Surrogate-model predictions

crystal & method & remark & ideal work of separation [J/m²] \\
\hline
F-43m InAs(110) on R-3m RbSmSe2(10-14) & surrogate r2SCAN+rVV10 & - & 0.4 \\
monoclinic CuAl (001) on top of NaCl-type ThGe (100) & surrogate r2SCAN+rVV10 & - & 2.1 \\
P63/mmc Lu(0001) on Fm-3m LaSe(100) & surrogate r2SCAN+rVV10 & - & 1.5 \\
orthorhombic dimolybdenum carbide (111) on top of tetragonal potassium tetrachloropalladate(II) (001) & surrogate r2SCAN+rVV10 & this method failed a lab check: work of separation & 1.8 \\
hexagonal beryllium (0001) on top of cubic scandium antimonide (100) & surrogate r2SCAN+rVV10 & - & 1.4 \\
Pnma Ir2Si(001) on Pnma BaCu2S2(100) & surrogate r2SCAN+rVV10 & this method failed a lab check: work of separation & 2.3 \\
P63/mmc AuSn(10-10) on P4/mbm V3B2(201) & surrogate r2SCAN+rVV10 & - & 2.6 \\
I4/m Ti5Te4(110) on P43212 ZnP2(001) & surrogate r2SCAN+rVV10 & this method failed a lab check: work of separation & 0.6 \\